The numbers that follow are not calculations or measurements: all are machine-learned estimates of what the specified method would give. Some random noise has been added.

[surrogate HSE06] The interstitial trapping energy (energy before capture minus energy after, neutral charge states throughout) for an interstitial Au atom attached to the dopant-decorated vacancy B3V in germanium is 4.9 eV.
Using surrogate HSE06, we find that the association energy (energy released on pairing, with all species neutral) for the nearest-neighbour pair of the Cl_N substitutional defect and the H_i defect in wurtzite AlN is 0.6 eV.
The neutral binding energy (referenced to the two isolated neutral defects, positive if pairing is favoured) for Te on the O sublattice paired with a single Ta atom replacing In at nearest-neighbour distance in InGaZnO4, according to surrogate HSE06, is -0.70 eV.
In the case of Sn(100) on HfSi(210) (FeB structure) with a sheet density of 6.6e14 Mn atoms per cm² between them (remark: not checked against measurements), the work of separation (relaxed separated slabs minus the joined interface, per unit area, with the impurity on its preferred side) from surrogate r2SCAN is about 2.45 J/m².
Here the work of separation (relaxed separated slabs minus the joined interface, per unit area, with the impurity on its preferred side) for the Ru(0001)/LaAlO3(10-10) (rhombohedral perovskite structure) boundary decorated with O at 3/4 monolayer coverage (remark: this method failed a lab check: a work of adhesion's change between two substrates) is given by surrogate r2SCAN+rVV10 as 1.17 J/m2.
Method: surrogate r2SCAN; property: segregation energy per atom (most stable interface position minus a position inside the semiconductor); structure: substitutional Bi on the Si site located at the Si(111)/YGa boundary (remark: an idealized interface); value: about -2.6 eV.
Turning to Sb on the Zn sublattice adjacent to Si on the Te sublattice in ZnTe, the surrogate HSE06 neutral-state binding energy amounts to 2.8 eV.
Property: interfacial work of separation (both surfaces relaxed, impurity retained by the one that binds it more strongly); system: Au(111) bonded to Ti-ended aluminium diboride-type TiB2(0001) with 1.14 ML of C in between (remark: not checked against measurements); surrogate r2SCAN value: 0.7 J/m2.
For a system consisting of the 1NN complex of the N_Ge substitutional defect with the P-on-Ge substitution in germanium, the surrogate HSE06 neutral binding energy (referenced to the two isolated neutral defects, positive if pairing is favoured) is 1.5 eV.
